Estimates only: a machine-learned model predicted what each named method would give, and no value below is a calculation or measurement. Some random noise has been added.

For a pair of adjacent defects in Si (Fd-3m) comprising the Sc_Si substitutional defect and a single Mn interstitial, we find the estimated HSE06 neutral-pair binding energy to be 2.2 eV.
The table lists the estimated HSE06 interstitial trapping energy for the Se2V cluster in Si (Fd-3m) with an extra Ni atom between lattice sites attached (remark: all defects neutral) as 2.5 eV.
The estimated HSE06 value of the binding energy (neutral pair relative to its separate neutral parts, positive if bound) for a defect pair in Si (Fd-3m) with W at an interstitial site next to La substituting for Si is 2.7 eV.
For the pair binding energy of Sb on the Ge sublattice with Re at a site normally held by Ge as its nearest neighbour in germanium (remark: all defects neutral), estimated HSE06 yields 1.1 eV.
We report the estimated HSE06 binding energy (neutral pair relative to its separate neutral parts, positive if bound) for the product of a single Ni interstitial falling into a vacant Ge site in SiGe, ordered as zinc blende (the real alloy is random) as 3.3 eV.
In this work, the neutral-interstitial binding energy for an extra Fe atom between lattice sites trapped by the SeV cluster in Si at the estimated HSE06 level is 3.7 eV.
Based on estimated HSE06, the neutral-state binding energy for Se on the Ge sublattice adjacent to a single Au interstitial in germanium is estimated at 1.51 eV.
The entry for Re at a site normally held by Ge and Sc occupying one Si site side by side in SiGe, ordered as zinc blende (the real alloy is random) records the estimated HSE06 neutral-pair binding energy (positive when the pair is more stable than its separate neutral parts) as about 1.7 eV.
Estimated HSE06 | the nearest-neighbour configuration of Y substituting for Ge and Br substituting for Si in SiGe, ordered as zinc blende (the real alloy is random) | defect-pair binding energy (all species neutral, positive for attraction) | about 3.5 eV
Going by estimated HSE06, the full dissociation energy (cost of separating the cluster into a vacancy and individual dopants, all neutral) for a monovacancy with three S substituted in its first shell in germanium should be about 6.4 eV.
